# Output of a DFT surrogate for materials that may not exist

ML-DD-RSH-CAM gives a vacancy on the N sublattice (V_N) in CuAlSi2N4 (space group I-4) (remark: further charges may be stable) a (+/0) donor level above the valence band of 2.92 eV.
ML-r2SCAN with HSE06 band edges gives Sr on Ag's site in CaAgScSe3 (space group P21/m) (remark: further charges may be stable) a (+/0) donor level above the valence band of 1.25 eV.
ML-DFT-HSE06 predicts that Se at the Sb position (Se_Sb) in Sr2YSbO6 (space group P21/c) (remark: further charges may be stable) has a (+/0) donor level above the valence band of 3.08 eV.
ML-r2SCAN with HSE06 band edges predicts that Cr on Zn's site in YZn3N3 (space group P63/mmc) (remark: further charges may be stable) has a (+/0) donor level above the valence band of 1.37 eV.
ML-DFT-HSE06 predicts that I at the Te position (I_Te) in tellurium(IV) oxide (space group P41212) (remark: further charges may be stable) has a (+/0) donor level above the valence band of 2.29 eV.
ML-r2SCAN with HSE06 band edges predicts that an O interstitial (O_i) in beta-tin(II) tetraborate (remark: further charges may be stable) has a (+/0) donor level above the valence band of 0.37 eV.
ML-r2SCAN with HSE06 band edges predicts that an O interstitial (O_i) in Th3GeO8 (space group I-42m) (remark: further charges may be stable) has a (+/0) donor level above the valence band of 0.95 eV.
ML-DFT-HSE06 gives H on S's site in Cu2CdSiSeS3 (space group Cm) (remark: further charges may be stable) a (+/0) donor level above the valence band of 1.16 eV.
ML-r2SCAN+rVV10 with HSE06 band edges gives Sb at the Ge position (Sb_Ge) in copper cadmium germanium sulfide (space group I-42m) (remark: further charges may be stable) a (+/0) donor level above the valence band of 0.95 eV.
ML-r2SCAN+rVV10 with HSE06 band edges predicts that a vacancy on the Ca sublattice (V_Ca) in post-perovskite calcium metastannate (remark: further charges may be stable) has a (+/0) donor level above the valence band of 1.07 eV.
ML-r2SCAN with HSE06 band edges gives a vacancy on the O sublattice (V_O) in Sr2CaTeO6 (space group Fm-3m) (remark: further charges may be stable) a (+/0) donor level above the valence band of 2.34 eV.
ML-DD-RSH-CAM predicts that a Mo interstitial (Mo_i) in barium molybdate(VI) (space group P21/c) (remark: further charges may be stable) has a (+/0) donor level above the valence band of 5.76 eV.
ML-DFT-HSE06 gives antisite P on the Se sublattice (P_Se) in KCuP2Se5 (space group P21/c) (remark: further charges may be stable) a (+/0) donor level above the valence band of 0.39 eV.
ML-r2SCAN with HSE06 band edges predicts that antisite Si on the Rb sublattice (Si_Rb) in Rb2SiS4 (space group C2/m) (remark: further charges may be stable) has a (+/0) donor level above the valence band of 1.78 eV.
ML-DFT-HSE06 predicts that Li on Zn's site in MgZnSeS (space group P3m1) (remark: further charges may be stable) has a (+/0) donor level above the valence band of 0.12 eV.
ML-DFT-HSE06 gives Al at the Zn position (Al_Zn) in AgZn2F6 (space group P21/c) (remark: further charges may be stable) a (+/0) donor level above the valence band of 2.36 eV.